Estimated by a model fitted to DFT

Calculations on orthorhombic Ca₃SiO(110) covered by hexagonal InGaO₃(0001) with ML-r2SCAN+rVV10 yield a work of separation of 2 J/m².

With ML-r2SCAN+rVV10, we obtain for Pmmn RuB2(001) on P2/c YTaO4(010) (remark: this method failed a lab check: work of separation) a work of separation of 1.2 J/m².

Calculations on cubic LuIr₂(110) covered by rhombohedral Bi₃Se₄(0001) with ML-r2SCAN+rVV10 yield a work of separation of 2.4 J/m².

With ML-r2SCAN+rVV10, we obtain for Pm-3m SrHg(110) on I4/mmm TiH2(112) a work of separation of 1.4 J/m².

Calculations on cubic SrTiO₃(110) covered by orthorhombic ZnAs(010) with ML-r2SCAN+rVV10 yield a work of separation of 0.7 J/m².

With ML-r2SCAN+rVV10, we obtain for trigonal BaMg₂Sb₂(0001) covered by tetragonal BaTe₃(101) a work of separation of 0.6 J/m².

Calculations on tetragonal CrO₂(110) covered by cubic MgPd(100) with ML-r2SCAN+rVV10 yield a work of separation of 2.9 J/m².

With ML-r2SCAN+rVV10, we obtain for cubic Pt(100) covered by tetragonal Hf₂Si(001) a work of separation of 6.9 J/m².

Calculations on tetragonal CaZnF₄(112) covered by tetragonal MnF₂(100) with ML-r2SCAN+rVV10 yield a work of separation of 0.9 J/m².

Calculations on orthorhombic Ba₃GeO(010) covered by tetragonal Tb₂O₂Te(102) with ML-r2SCAN+rVV10 yield a work of separation of 1 J/m².

With ML-r2SCAN+rVV10, we obtain for orthorhombic GeSe(100) covered by tetragonal TiAl(101) (remark: this method failed a lab check: work of separation) a work of separation of 1.6 J/m².

With ML-r2SCAN+rVV10, we obtain for a Pd(111) coating on β-YF3-structured YF₃(010) (remark: this method failed a lab check: a work of adhesion's change between two substrates) a work of separation of 0.5 J/m².

Calculations on cubic KMgH₃(110) covered by hexagonal InGaO₃(11-20) with ML-r2SCAN+rVV10 yield a work of separation of 1.7 J/m².

With ML-r2SCAN+rVV10, we obtain for Pm-3m BaMoO3(110) on P63/mmc Zr2InN(0001) a work of separation of 3 J/m².

With ML-r2SCAN+rVV10, we obtain for F-43m NbRuSb(110) on I-42d CdSnP2(101) a work of separation of 1.9 J/m².

Calculations on tetragonal MgF₂(110) covered by hexagonal Zr(10-11) with ML-r2SCAN+rVV10 (remark: this method failed a lab check: work of separation) yield a work of separation of 1 J/m².

With ML-r2SCAN+rVV10, we obtain for cubic LaMg₃(110) covered by tetragonal TiSb₂(101) a work of separation of 1.8 J/m².

Calculations on rhombohedral Ba₃V₂O₈(01-12) covered by cubic ZrIr₃(100) with ML-r2SCAN+rVV10 (remark: this method failed a lab check: work of separation) yield a work of separation of 1.1 J/m².

Calculations on a Pt(001) coating on MnP-structured PtSi(011) with ML-r2SCAN+rVV10 (remark: this method has passed no lab check, and failed one on pairs that react) yield a work of separation of 4 J/m².

Calculations on orthorhombic NiSi(001) covered by cubic Fe(110) with ML-r2SCAN+rVV10 yield a work of separation of 3.8 J/m².

With ML-r2SCAN+rVV10, we obtain for Pm-3m CuAu3(110) on P-6m2 TaN(10-11) a work of separation of 3.5 J/m².

With ML-r2SCAN+rVV10, we obtain for rhombohedral Al₄C₃(0001) covered by rhombohedral Ba₃Nb₂O₈(0001) a work of separation of 0.4 J/m².

With ML-r2SCAN+rVV10, we obtain for cubic SrTl(110) covered by monoclinic MoO₂(010) a work of separation of 1.5 J/m².

Calculations on a Ca(111) coating on rock salt-structured HfN(001) with ML-r2SCAN+rVV10 (remark: this method has passed no lab check, and failed one on pairs that react) yield a work of separation of 1.4 J/m².